# A fitted model's guesses for real and hypothetical materials (not calculations)

Formula & Space group & Case & Theory & Remark & Transition level above valence band (+1/0) [eV] \\
\hline
Sc2S3 & Fddd & Mn on the Sc site (Mn_{Sc}) & ML-r2SCAN with HSE06 band edges & further charges may be stable & 0.68 \\
Zn2P2O7 & C2/m & Cl on the O site (Cl_{O}) & ML-HSE06 & further charges may be stable & 4.93 \\
SnTiO3 & P2_1/m & N on the O site (N_{O}) & ML-r2SCAN+rVV10 with HSE06 band edges & further charges may be stable & 0.44 \\
Li3SbO4 & P2/c & Eu on the Li site (Eu_{Li}) & ML-r2SCAN with HSE06 band edges & further charges may be stable & 4.71 \\
Li4TaNb3O12 & R3 & interstitial H & ML-HSE06 & further charges may be stable & 4.36 \\
ZnCuAgGeTe4 & I-4 & Zn on the Cu site (Zn_{Cu}) & ML-r2SCAN+rVV10 with HSE06 band edges & further charges may be stable & 0.36 \\
Li2CN2 & I4/mmm & Te on the N site (Te_{N}) & ML-r2SCAN with HSE06 band edges & further charges may be stable & 2.70 \\
MgHgSeS & P3m1 & Se vacancy & ML-DD-RSH-CAM & further charges may be stable & 1.16 \\
BeSiSbP & I2_12_12_1 & Al on the Be site (Al_{Be}) & ML-HSE06 & further charges may be stable & 0.89 \\
Ga7InN8 & Cm & vanadium on the Ga site & ML-HSE06 & further charges may be stable & 1.84 \\
CeHfO$_{4}$ & P$\bar{6}$2c, No. 190 & cerium-site germanium & ML-DD-RSH-CAM & further charges may be stable & 1.31 \\
TaScBa2O6 & Fm-3m & Mn on the Sc site (Mn_{Sc}) & ML-HSE06 & further charges may be stable & 1.91 \\
BiSb3O9 & P21/m & interstitial H & ML-DD-RSH-CAM & further charges may be stable & 4.39 \\
AlAgTeS & Cc & S on the Al site (S_{Al}) & ML-HSE06 & further charges may be stable & 0.45 \\
P2O5 & Pnma & Cl on the O site (Cl_{O}) & ML-r2SCAN+rVV10 with HSE06 band edges & further charges may be stable & 4.57 \\
Sc3YSe6 & P2_1/m & As on the Se site (As_{Se}) & ML-HSE06 & further charges may be stable & 0.19 \\
WMg3O6 & I4/mmm & missing W atom (V_{W}) & ML-HSE06 & further charges may be stable & 1.44 \\
Cu2WS4 & I-42m & S vacancy & ML-r2SCAN+rVV10 with HSE06 band edges & further charges may be stable & 0.38 \\
Ga2Mg3P4 & C2/c & Ga on the P site (Ga_{P}) & ML-r2SCAN with HSE06 band edges & further charges may be stable & 0.41 \\
SnBeAs2 & I-42d & O on the As site (O_{As}) & ML-HSE06 & further charges may be stable & 0.08 \\
CuLa3Li2Se4O2 & P-1 & Co on the Cu site (Co_{Cu}) & ML-r2SCAN with HSE06 band edges & further charges may be stable & 1.23 \\
AgFeSe2 & I-42d & Se on Ag's site & ML-DD-RSH-CAM & further charges may be stable & 0.77 \\
ThZr2N4 & Pnma & N vacancy & ML-r2SCAN with HSE06 band edges & further charges may be stable & 1.28 \\
BiAuS2 & C2/c & S on Bi's site & ML-DD-RSH-CAM & further charges may be stable & 0.59 \\
fresnoite (TiBa2Si2O8) & - & N on the O site (N_{O}) & ML-HSE06 & further charges may be stable & 0.93 \\
Ta2O5 & C2/m & W on Ta's site & ML-r2SCAN with HSE06 band edges & further charges may be stable & 3.28 \\
Zn2CaP2 & P-3m1 & N on the P site (N_{P}) & ML-DD-RSH-CAM & further charges may be stable & 0.01 \\
Sn3CaTe4 & I-43m & Sn on the Ca site (Sn_{Ca}) & ML-r2SCAN with HSE06 band edges & further charges may be stable & 0.01 \\
BiAgCaSe3 & P2_1/m & Si on the Bi site (Si_{Bi}) & ML-r2SCAN+rVV10 with HSE06 band edges & further charges may be stable & 0.75 \\
InY3Te6 & Cmc2_1 & I on the Te site (I_{Te}) & ML-HSE06 & further charges may be stable & 1.34 \\
Sb2S3 & P-1 & Pt on the Sb site (Pt_{Sb}) & ML-DD-RSH-CAM & further charges may be stable & 0.78 \\
AlF3 & Cmcm & H interstitial (H_{i}) & ML-r2SCAN with HSE06 band edges & further charges may be stable & 6.90 \\